Machine-learning estimates, not calculations

| compound | functional | work per unit area to separate the interface into two free surfaces [J m⁻²] |
|---|---|---|
| P63/mmc TiSe(10-10) on Pm-3m TmIn3(110) | surrogate r²SCAN+rVV10 | 1.36 |
| cubic SrHg(111)/tetragonal TiAl3(101) interface | surrogate r²SCAN+rVV10 | 1.95 |